Output of a DFT surrogate (not calculations).

* P63/mmc Lu(0001)/Fm-3m Rb2PbCl6(100) junction: ML-r²SCAN+rVV10 (remark: this method failed a lab check) work per unit area to separate the interface into two free surfaces 2.44 J/m^2
* P42/mnm MgF2(100)/Pm-3m KMnF3(111) junction: ML-r²SCAN+rVV10 (remark: this method failed a lab check) work per unit area to separate the interface into two free surfaces 0.88 J/m^2
* R-3m KYS2(10-14)/P-4m2 AlGaAs2(100) [zincblende (110)] junction: ML-r²SCAN+rVV10 (remark: this method failed a lab check) work per unit area to separate the interface into two free surfaces 0.67 J/m^2
* P42/mnm MgTa2O6(100) on P-3m1 Mg3Nb6O11(01-12): ML-r²SCAN+rVV10 (remark: this method failed a lab check) work per unit area to separate the interface into two free surfaces 2.05 J/m^2
* Fm-3m ThN(110)/P42/mnm GeO2(100) junction: ML-r²SCAN+rVV10 (remark: this method failed a lab check) work per unit area to separate the interface into two free surfaces 3.25 J/m^2
* P63mc CdSe(11-20)/P63mc GaN(10-10) junction: ML-r²SCAN+rVV10 (remark: this method failed a lab check) work per unit area to separate the interface into two free surfaces 0.96 J/m^2
* P6/mmm NdGa2(10-12) on I-42m Zr3GeO8(001): ML-r²SCAN+rVV10 (remark: this method failed a lab check) work per unit area to separate the interface into two free surfaces 1.81 J/m^2
* Fm-3m HfN(100)/Fd-3m Si(110) junction, coincidence cell 4: ML-r²SCAN+rVV10 (remark: this method failed a lab check) work per unit area to separate the interface into two free surfaces 2.27 J/m^2